1. AsCa4Cu8Sn6Zr (P-4m2, #115): ML-r²SCAN predicted VBM–CBM gap 0.00 eV
2. Li(110) on SnO2(110) (rutile structure): ML-r2SCAN+rVV10 with HSE06 band edges barrier height Φ_Bn -0.63 eV